Approximate values: calculated results with some random noise added.

What does approximate r2SCAN+rVV10 with HSE06 band edges give for the electron barrier from the lower sheet into the upper of a W₀.₇₅Mo₀.₂₅S₂/WTe₂ heterobilayer? -0.37 eV.
Evaluating the binding energy (positive if they attract) (between neutral defects) for a nearest-neighbor Al_Si–Sn_Si pair in c-elemental silicon (remark: Al_Si–Sn_Si(0) may not be converged) with approximate HSE06 gives -0.19 eV.
System: migration of the C_O–V_O pair in θ-aluminium oxide (q = -2) (remark: At the highest saddle the closed shell isn't the lowest electronic state); functional: approximate r2SCAN; upper bound on the migration barrier (within the (1 0 0) plane): 3.84 eV.
For the segregation energy from the bulk of an amorphous Ti₀.₅₀Si₀.₅₀ contact on Si (sample 6) with As in place of the Si atom at site 10 in the film (adjacent to 4 Ti and 4 Si), approximate r2SCAN (VASP, relaxed) yields -0.44 eV.
Note that the approximate HSE06 metastable transition level below conduction band (-1/-2) for the point defect Sr_Hf in monoclinic hafnium dioxide is about 4.37 eV.
Method: approximate HSE06; property: binding energy (positive if they attract) (F_O(+1) + La_Hf(0) → F_O–La_Hf(+1)); structure: a nearest-neighbor F_O–La_Hf pair in m-hafnium dioxide; value: about 0.0 eV.
Based on approximate HSE06, the binding energy (positive if they attract) (between neutral defects) for a nearest-neighbor F_O–In_Hf pair in m-hafnium dioxide is estimated at about 5.33 eV.
Entry for Si-site Ga at the junction of amorphous Ti₀.₃₃Si₀.₆₇ with Si (sample no. 4, layer 1, site no. 3, local environment: 1 Ti, 3 Si): approximate HSE06 with spin–orbit coupling shift of the electron barrier = 0.2 eV.
For tin replacing germanium or silicon at the interface of Si₀.₅Ge₀.₅ grown on (001)-oriented germanium (1.55×10¹⁴ per cm²) (remark: the alloy is an ordered stand-in), approximate HSE06 gives the shift of the band offsets (Si0.5Ge0.5 less Ge) as 0.0 eV.
The short answer is that the approximate HSE06 with spin–orbit coupling electron barrier from the first layer into the second for the junction between GaSb₀.₇₅P₀.₂₅ and Al₀.₃₁₂₅In₀.₆₈₇₅As, coherently strained to (001)-oriented InP is about -0.60 eV.
Method: approximate r2SCAN; property: energy relative to the main interface site (in place of Si, in the second atomic layer of Si); structure: the Ge/Si(110) heterostructure with an interfacial Ge or Si atom replaced by Te (1.59×10¹⁴ per cm²); value: 0.16 eV.
The short answer is that the approximate r2SCAN binding energy (positive if they attract) (P_Ge(+1) + P_Ge(+1) → P_Ge–P_Ge(+2)) for a nearest-neighbor P_Ge–P_Ge pair in zincblende SiGe (an ordered alloy) (remark: P_Ge–P_Ge can rearrange into a lower defect) is about -0.5 eV.
Method: approximate HSE06; property: segregation energy (from the interior of Si); structure: Zn in place of Ge or Si at the interface of Si0.75Ge0.25 on Si(110) (1.19×10¹⁴ per cm²) (remark: the alloy is an ordered stand-in); value: about -0.3 eV.
Here the transition level above valence band (+2/+1) for a nearest-neighbor C_Si–O_C pair in zincblende carborundum is given by approximate HSE06 as about 1.56 eV.
At the approximate HSE06 level, the binding energy (positive if they attract) (v_O(+2) + v_Si(0) → v_O–v_Si(+2)) for a nearest-neighbor V_O–V_Si pair in zircon (ZrSiO₄) (remark: v_O–v_Si(+2) can rearrange into a lower defect; the host may rearrange around v_O–v_Si(+2); v_O–v_Si can rearrange into a lower defect; v_Si(0) can rearrange into a lower defect; the host may rearrange around v_Si(0); v_Si can rearrange into a lower defect) is 3.04 eV.
For Ag on Si's site in diamond cubic Si (Fd-3m), we find the approximate HSE06 transition level below conduction band (-1/-2) to be 0.64 eV.
For tetragonal BaZrN₂(001)/cubic Ca₃SnO(100), approximate r2SCAN+rVV10 with HSE06 band edges gives the valence offset (film less substrate) as -2.21 eV.
